Predictions of a model fitted to DFT for real and hypothetical materials (not first-principles results):

ML-r2SCAN+rVV10 shifted to the HSE06 gap gives InPSe3O (P1) a refractive index at 589 nm of 2.57.
ML-DFT-HSE06 predicts that Sr$_{6}$Te$_{5}$S (C2) has a predicted lowest direct energy gap with spin–orbit effects of 2.73 eV.